{"compound": "Pt10ThBa", "space_group": "Pmmm", "method": "ML-r2SCAN", "product of bulk resistivity and mean free path (ρ_0λ) along the optimal axis [×10⁻¹⁶ Ω m²]": 9}
{"compound": "Al8Cu4Nd", "space_group": "I4/mmm", "method": "ML-r2SCAN", "product of bulk resistivity and mean free path (ρ_0λ) along the optimal axis [×10⁻¹⁶ Ω m²]": 17}